The following values are all machine-learning estimates of the named functional's results, rather than calculations or measurements. Some random noise has been added.

The entry for the a-SiO₂/Ge (100) heterointerface hosting an interstitial Ag atom (remark: an idealized interface; a learned potential made the glass) records the ML-DFT (r2SCAN) segregation energy (energy change on moving the dopant from inside the semiconductor to its most stable interface site) as -1.21 eV.
With exchange and correlation described by ML-DFT (r2SCAN), the interface segregation energy (lowest-energy interface site minus semiconductor bulk site) for B at a site normally held by Si sitting between the Hf₅Ga₃ film and the Si (100) surface (remark: an idealized interface) is -2.1 eV.
The ML-DFT (r2SCAN) value of the best-site segregation energy for an interstitial Mo atom at the plane of contact between Ni₂In (relaxed from COD 7063465) and Ge (110) (remark: an idealized interface) is -2.56 eV.
Our ML-DFT (r2SCAN) estimate of the segregation energy (energy change on moving the dopant from inside the semiconductor to its most stable interface site) for the VGe₂/SiGe (100) interface with an extra Zr atom between lattice sites (remark: an idealized interface) is -3.4 eV.
With the ML-DFT (r2SCAN) functional, the interfacial dopant segregation energy for the Cu/Ge (100) heterointerface hosting S on the Ge sublattice (remark: an idealized interface) works out to -2.3 eV.
According to ML-DFT (r2SCAN), the segregation energy per atom (most stable interface position minus a position inside the semiconductor) for Mg substituting for Si located at the Si (111)/WC boundary (remark: an idealized interface) equals -3.9 eV.
Note on substitutional C on the Si site at the buried interface of RhSi-covered Si (110) (remark: an idealized interface): interface segregation energy (referenced to the dopant inside the semiconductor, negative if the best interface site attracts it) with ML-DFT (r2SCAN) is about 0.28 eV.
In the case of B on the Si sublattice at the Si (100) face beneath a layer of a-Sc₀.₆La₀.₄O₁.₅ (remark: an idealized interface; a learned potential made the glass), the interface segregation energy (lowest-energy interface site minus semiconductor bulk site) from ML-DFT (r2SCAN) is about -0.7 eV.
For the Ga_Ge substitutional defect sitting between the Cr film and the Ge (111) surface (remark: an idealized interface), the segregation energy (minimum dopant energy over interface sites minus its energy within the semiconductor) at the ML-DFT (r2SCAN) level of theory is -0.42 eV.
The bulk-to-interface segregation energy obtained with ML-DFT (r2SCAN) for Te occupying one Si site located at the Si (100)/LaSn₃ (relaxed from COD 5910073) boundary (remark: an idealized interface) is -2.23 eV.
